| Formula | Space group | Theory | Remark | Result |
|---|---|---|---|---|
| R-3m LaCuO2(01-12) on F-43m BN(110) | - | ML-r2SCAN+rVV10 with HSE06 band edges | - | valence offset (film less substrate) 0.78 eV |
| CuS contact on InAs (110) | - | ML-r²SCAN | - | interface energy 0.37 J/m² |
| CoGa on ZnS(001) | - | ML-r²SCAN | - | interface energy 0.90 J/m² |
| Li2HfO3 | Cmc21 | ML-r²SCAN | without LO-TO splitting | top optical phonon 742 cm⁻¹ |